Surrogate-model predictions for real and hypothetical materials (not calculations)

With ML-r2SCAN and r2SCAN+rVV10, we obtain for monoclinic ordered AgAlTe1.5S0.5 [C2] a static dielectric constant of 9.2.
Calculations on monoclinic PdInF5 [P21/c] with ML-r2SCAN meta-GGA yield a static dielectric constant of 5.96.
With ML-r2SCAN meta-GGA, we obtain for NiCuAl2Se4 [I-42m] a static dielectric constant of 10.1.
Calculations on monoclinic K3LiGeO4 [P21/c] with ML-r2SCAN meta-GGA yield a static dielectric constant of 8.3.
With ML-r2SCAN+U and HSE06, we obtain for rhombohedral Co2FeTaO6 [R3] a static dielectric constant of 22.5.
Calculations on rhombohedral BaHo7Tl7HgTe16 [R3] with ML-r2SCAN and r2SCAN+rVV10 yield a static dielectric constant of 26.5.
Calculations on rhombohedral LiInO2 (lithium indium oxide) [R-3m] with ML-r2SCAN meta-GGA yield a static dielectric constant of 20.3.
Calculations on monoclinic Li8PrGd7Si16N32 [Cm] with ML-r2SCAN meta-GGA yield a static dielectric constant of 15.6.
With ML-r2SCAN meta-GGA, we obtain for monoclinic K2HgF5 [C2/c] a static dielectric constant of 7.2.
Calculations on monoclinic AgSnO(AsO4) [C2/c] with ML-r2SCAN meta-GGA yield a static dielectric constant of 10.7.
Calculations on orthorhombic ZnSO4 (zinc sulfate) [Cmcm] with ML-r2SCAN meta-GGA yield a static dielectric constant of 10.2.
Calculations on tetragonal Sr23Hf5BeCu4O36 [I4/mcm] with ML-r2SCAN and HSE06 yield a static dielectric constant of 17.0.